Estimates from a network trained on simulations.

Crystal & Symmetry & System & Functional & Remark & Donor level (+/0) above Ev [eV] \\
\hline
alpha-LiFePO4 & - & Si_Fe & ML-r2SCAN with HSE06 band edges & further charges may be stable & 2.52 \\
LaMg3Bi3 & R-3 & Ge on Mg's site & ML-r2SCAN+rVV10 with HSE06 band edges & further charges may be stable & 0.33 \\
Ag2MgSnO4 & I-4 & Sn_Mg & ML-r2SCAN with HSE06 band edges & further charges may be stable & 1.41 \\
Ba4Sn3Te8Au4 & Pnma & interstitial Sn & ML-r2SCAN with HSE06 band edges & further charges may be stable & 0.70 \\
C14H10CdN6O6 & C2/c & C_i & ML-DD-RSH-CAM & further charges may be stable & 2.86 \\
Ba3CaSc4O10 & C2/c & Sc on Ca's site & ML-hybrid DFT (HSE06) & further charges may be stable & 4.57 \\
BeCdSn2As4 & I-4 & Sb_Sn & ML-r2SCAN+rVV10 with HSE06 band edges & further charges may be stable & 0.81 \\
K3BAs2 & C2/c & Ge on B's site & ML-hybrid DFT (HSE06) & further charges may be stable & 0.47 \\